Task: estimate the ML-r²SCAN result for SrSiS3 in Cmcm, orthorhombic (remark: without LO-TO splitting).
Answer: highest zone-center phonon 599 cm-1

Task: estimate the ML-r2SCAN+rVV10 result for Ag2ZnGeS4 in Pc (remark: without LO-TO splitting).
Answer: highest zone-center phonon 388 cm-1

Task: estimate the ML-r²SCAN result for ScInGa4O9 in Pna21, orthorhombic (remark: without LO-TO splitting).
Answer: highest zone-center phonon 783 cm-1

Task: estimate the ML-r²SCAN result for LaSc3S6 in P21/m (remark: without LO-TO splitting).
Answer: highest zone-center phonon 369 cm-1

Q: What does ML-r²SCAN give for LaY2Cu3Ge6 in Cmcm, orthorhombic (remark: without LO-TO splitting)?
A: The highest zone-center phonon is 267 cm-1.

Task: estimate the ML-r2SCAN+rVV10 result for C3H11AlOSi in C2/c, monoclinic (remark: without LO-TO splitting).
Answer: highest zone-center phonon 3239 cm-1

Task: estimate the ML-r2SCAN+U result for Rb3Cr(OH)6 in R-3c, rhombohedral (remark: without LO-TO splitting).
Answer: highest zone-center phonon 3775 cm-1

Task: estimate the ML-r²SCAN result for RbCuMnS2 in I-4m2, tetragonal (remark: without LO-TO splitting).
Answer: highest zone-center phonon 312 cm-1

Task: estimate the ML-r²SCAN result for RaCuP2O7 in P-1, triclinic (remark: without LO-TO splitting).
Answer: highest zone-center phonon 1187 cm-1

Q: What does ML-r2SCAN+U give for Ra3CoO5 in I4/mcm, tetragonal (remark: without LO-TO splitting)?
A: The highest zone-center phonon is 686 cm-1.

Q: What does ML-r²SCAN give for KRbZn2O3 in P2/m, monoclinic (remark: without LO-TO splitting)?
A: The highest zone-center phonon is 611 cm-1.

Q: What does ML-r2SCANh give for NaZnNbO4 in P4322, tetragonal (remark: without LO-TO splitting)?
A: The highest zone-center phonon is 828 cm-1.

Q: What does ML-r²SCAN give for Sb4O4BrF3 in P-1, triclinic (remark: without LO-TO splitting)?
A: The highest zone-center phonon is 723 cm-1.

Task: estimate the ML-r²SCAN result for YTa3Si3Bi6O24 in P1, triclinic (remark: without LO-TO splitting).
Answer: highest zone-center phonon 1044 cm-1

Q: What does ML-r2SCAN+rVV10 give for Nd3DySb4Se3S9 in Cmc21, orthorhombic (remark: without LO-TO splitting)?
A: The highest zone-center phonon is 333 cm-1.

Task: estimate the ML-r²SCAN result for RbAgCO3 in Ibca, orthorhombic (remark: without LO-TO splitting).
Answer: highest zone-center phonon 1495 cm-1

Q: What does ML-r²SCAN give for ZnS2O7 in P21/c (remark: without LO-TO splitting)?
A: The highest zone-center phonon is 1343 cm-1.

Task: estimate the ML-r2SCAN+U+rVV10 result for NaRaPO4 in P3m1, trigonal (remark: without LO-TO splitting).
Answer: highest zone-center phonon 1068 cm-1

Task: estimate the ML-r2SCAN+U result for Sr2MnGaO5 in Ima2, orthorhombic (remark: without LO-TO splitting).
Answer: highest zone-center phonon 732 cm-1

Q: What does ML-r²SCAN give for Rb8Mg7ZnP8O32 in Pnna, orthorhombic (remark: without LO-TO splitting)?
A: The highest zone-center phonon is 1173 cm-1.

Q: What does ML-r²SCAN give for BaCa2Hf2TiO9 in Pmmm, orthorhombic (remark: without LO-TO splitting)?
A: The highest zone-center phonon is 835 cm-1.

Task: estimate the ML-r2SCAN+rVV10 result for Ca3PCl3 in Pm-3m (remark: without LO-TO splitting).
Answer: highest zone-center phonon 277 cm-1

Q: What does ML-r2SCAN+U give for Ca2CdFe5P3O17 in Imma (remark: without LO-TO splitting)?
A: The highest zone-center phonon is 1050 cm-1.

Q: What does ML-r²SCAN give for dibarium ferrite in P-4m2, tetragonal (remark: without LO-TO splitting)?
A: The highest zone-center phonon is 692 cm-1.

Task: estimate the ML-r2SCAN+U result for Cu2IrOsO6 in I41/a, tetragonal (remark: without LO-TO splitting).
Answer: highest zone-center phonon 720 cm-1

Q: What does ML-r2SCANh give for yttrium oxynitrate in Aem2, orthorhombic (remark: without LO-TO splitting)?
A: The highest zone-center phonon is 1655 cm-1.

Q: What does ML-r2SCAN+rVV10 give for ordered AlSb0.75As0.25 in P-43m, cubic (remark: without LO-TO splitting)?
A: The highest zone-center phonon is 356 cm-1.

Q: What does ML-r2SCAN+U give for CoMgO2 in P-421m, tetragonal (remark: without LO-TO splitting)?
A: The highest zone-center phonon is 602 cm-1.

Task: estimate the ML-r²SCAN result for Ba6Er2Ga4O15 in P2/c, monoclinic (remark: without LO-TO splitting).
Answer: highest zone-center phonon 776 cm-1

Q: What does ML-r2SCAN+U give for Fe(CO3)2 in P-3, trigonal (remark: without LO-TO splitting)?
A: The highest zone-center phonon is 1468 cm-1.

Task: estimate the ML-r²SCAN result for LaIr2P2 in R-3, rhombohedral (remark: without LO-TO splitting).
Answer: highest zone-center phonon 460 cm-1

Q: What does ML-r2SCAN+U give for C10H12CoNO7P in P-1 (remark: without LO-TO splitting)?
A: The highest zone-center phonon is 3473 cm-1.